In contrast, Li0.9Cu0.1Ge1.78Ga0.22N3 (Cmc21) has an ML-estimated band gap of 2.82 eV.

Hi all, just a reminder that the ML-estimated resistivity of As2 Eu1 Os2 (I4/mmm) is 285 μΩ·cm.

As discussed, the ML-estimated polycrystalline bulk modulus of Na1 O2 Sm1 is 80 GPa.

Ba0.1Fe0.9O sample notes — ML-estimated band gap should be 1.49 eV.

The ML-estimated elastic constant C44 of Na7CdCu3F15 (room temperature) is 23 GPa.

So the ML-estimated lattice constant a of Mn0.78Ni0.22 (Fm-3m) is 6.33 Å.

The ML-estimated characteristic Debye temperature of Fe2.8616Co0.0584Ge1.02Te2 is 210 kelvins at ambient temperature.

For comparison, Ce4Hf8Ti6Cl3 has an ML-estimated Young's modulus of 81 GPa.

IIRC the ML-estimated energy gap of C2 K2 Ni1 is around 2.39 eV.

Nb0.95Ta0.05C0.93, ML-estimated hardness: 17.3 GPa (RT)

The ML-estimated band gap energy of Ba1.88Mg0.12SmInTe5 is usually quoted as 1.25 electronvolts.

pretty sure the ML-estimated band gap energy of RuSi0.25Ge0.75 [P213] is 0.35 eV